# Neural-network predictions for real and hypothetical materials (not first-principles results)

[ML-r²SCAN] WAlPt2 [I4/mmm]: width of hyperbolic range = 0.000 eV
[ML-r²SCAN] In5Sc2Zr4 [C2/m, monoclinic]: width of hyperbolic range = 0.000 eV
[ML-r²SCAN] LaScTi2C3 [Cm, monoclinic]: width of hyperbolic range = 0.000 eV
[ML-r²SCAN] DyCuAl [Pnma, orthorhombic]: width of hyperbolic range = 0.000 eV
[ML-r²SCAN] Sr2Pd4GeP3 [P-4m2]: width of hyperbolic range = 0.000 eV
[ML-r²SCAN] Ti4CuZrN2 [P-6m2, hexagonal]: width of hyperbolic range = 0.000 eV
[ML-r²SCAN] La3Mg2Sn4 [C2/m, monoclinic]: width of hyperbolic range = 0.000 eV
[ML-r²SCAN+rVV10] Y4OI5 [C2/m, monoclinic]: width of hyperbolic range = 0.392 eV
[ML-r²SCAN] In15Bi3S2 [Cm, monoclinic]: width of hyperbolic range = 0.000 eV
[ML-r²SCAN] Ba3Pt3Zn8 [Immm, orthorhombic]: width of hyperbolic range = 0.000 eV
[ML-r²SCAN] Ca2RuPb3 [P63/mmc, hexagonal]: width of hyperbolic range = 0.000 eV
[ML-r²SCAN] Ba2Au6PdSi2 [R-3m, rhombohedral]: width of hyperbolic range = 0.000 eV
[ML-r²SCAN] Ga11Co10PtRh [R-3m, rhombohedral]: width of hyperbolic range = 0.000 eV
[ML-r²SCAN] La15Si31Pd6Pt21 [Cmce, orthorhombic]: width of hyperbolic range = 0.000 eV
[ML-r²SCAN] ScLuAg [P21/m]: width of hyperbolic range = 0.000 eV
[ML-r²SCAN] YCo4Au8 [I4/mmm]: width of hyperbolic range = 0.000 eV
[ML-r²SCAN] Nb4GaSiC2 [Pmmm, orthorhombic]: width of hyperbolic range = 0.000 eV
[ML-r²SCAN] Hf3VMo6As2P2N [P-62m, hexagonal]: width of hyperbolic range = 0.000 eV
[ML-r²SCAN] MnFeSbO [P4/nmm]: width of hyperbolic range = 0.054 eV
[ML-r²SCAN] Ba2SrIn2 [C2/m]: width of hyperbolic range = 0.000 eV
[ML-r²SCAN] Y3Mn3Sb3Se [R-3m]: width of hyperbolic range = 0.000 eV
[ML-r²SCAN] V3MoFe [C2/m]: width of hyperbolic range = 0.000 eV
[ML-r²SCAN] Mg4ZnGa [P4/mmm, tetragonal]: width of hyperbolic range = 0.000 eV
[ML-r²SCAN] Zr2Sn2Ga3 [C2/m]: width of hyperbolic range = 0.000 eV